ML estimates for materials that may not exist (not first-principles results):

With ML-r²SCAN + spin-orbit coupling, we obtain for orthorhombic K2NaNbSe2S2 (space group Fmm2) a k-linear conduction-band spin-splitting coefficient of 0.0750 eV Å.

With ML-r²SCAN + spin-orbit coupling, we obtain for monoclinic antimony oxysulfide (Sb2OS2) (space group C2/m) a k-linear conduction-band spin-splitting coefficient of 0.0000 eV Å.

Calculations on C18H16O5 (space group P-1) with ML-r²SCAN + spin-orbit coupling yield a k-linear conduction-band spin-splitting coefficient of 0.0000 eV Å.

Calculations on triclinic C12H8BrN3OS (space group P-1) with ML-r²SCAN + spin-orbit coupling yield a k-linear conduction-band spin-splitting coefficient of 0.0000 eV Å.